However they are worded, all statements below give machine-learned estimates of the named method's results, not calculations or measurements. Some random noise has been added.

Next is ZrC(001) (rock salt type) covered first with 1.1e15 atoms/cm² of N and then with In(101) (remark: not checked against measurements), where ML-predicted r2SCAN puts the relaxed interfacial work of separation at 0.6 J/m^2.
Evaluating the best-site segregation energy for the C_i defect sitting between the amorphous La0.8Si0.2O1.6 film and the Si(001) surface (remark: an idealized interface; a learned potential made the glass) with ML-predicted r2SCAN gives -2.7 eV.
[ML-predicted HSE06] The binding energy (positive if they attract) (between neutral defects) for the Ca_Ge–In_Ge pair in Ge is 0.7 eV.
Density functional theory with ML-predicted r2SCAN+rVV10 puts the relaxed interfacial work of separation for the TiAl(101)/ZrO2(210) (polar orthorhombic hafnia structure) boundary decorated with 3.4 atoms of Cl per square nanometre (remark: this method failed a lab check: a work of adhesion's change between two substrates) at 0.56 J/m^2.
